# Output of a DFT surrogate (not first-principles results)

With ML-r2SCAN, we obtain for Ni7Rh (space group #225) a real part ε_1 of the complex permittivity for 633 nm light of -15.

Calculations on CrRh3Ir2 (space group Immm) with ML-r2SCAN yield a solar-weighted absorptance of an optically thick sample of 23 %.

Calculations on AgBiBaS3 (space group #19) with ML-r2SCAN yield an incompressibility K of 38 GPa.

With ML-r2SCAN+rVV10, we obtain for La5PS4 (space group #139) a ρλ along the worst axis of 17 ×10⁻¹⁶ Ω m².

Calculations on LaTaNb2N2 (space group #25) with ML-r2SCAN yield an electrical resistivity times electron mean free path (ρ·λ) for transport along the best axis of 15 ×10⁻¹⁶ Ω m².

Calculations on Ca2Gd3Y3Ge2O15 (space group P-1) (at 300 K) with ML-r2SCAN yield an anharmonic phonon line width in % of frequency (heat-capacity-weighted average) of 3.2.

Calculations on Ba3SrSb2O9 (space group #2) with ML-r2SCAN shifted to the HSE06 gap yield an Abbe coefficient of 45.

With ML-r2SCAN, we obtain for Ca3GeO5 (space group #186) a highest Γ-point LO phonon wavenumber of 789 1/cm.

Calculations on P11H10ZnN2O5 (space group #2) with ML-r2SCAN+rVV10 yield a predicted derivative of the band gap with respect to ln V of 1.2 eV.

With ML-r2SCAN, we obtain for Cs4KAgGa2F12 (space group #166) (at a temperature of 300 K) an anharmonic phonon line width in % of frequency (heat-capacity-weighted average) of 7.9.

With ML-r2SCAN with HSE06 band edges, we obtain for the point defect V_As in MgSiAs2 (space group #122) (at the allowed chemical potentials that minimize its formation energy) (remark: further charges may be stable) a formation energy at the VBM for charge state 0 of 2.7 eV.

Calculations on Gd4B6O15 (space group #146) with ML-r2SCAN yield a splitting of the top two valence bands of 0.06 eV.

Calculations on Li2Ru5GeC2 (space group #127) with ML-r2SCAN yield a magnitude of the spin polarization at the Fermi level of 3 %.

With ML-r2SCAN+rVV10, we obtain for KCa5Cu6Te3 (space group #65) a 66 component of the elastic stiffness tensor in Voigt notation of 21 GPa.

Calculations on the TeO2 (100)/Co (0001) interface with ML-r2SCAN+rVV10 (remark: this method failed a lab check) yield an equilibrium wetting angle θ_eq of 126 °.

With ML-r2SCAN shifted to the HSE06 gap, we obtain for NiCo(WO4)2 (space group #160) a photon energy at which the direct absorption coefficient reaches 10 μm⁻¹ of 4.1 eV.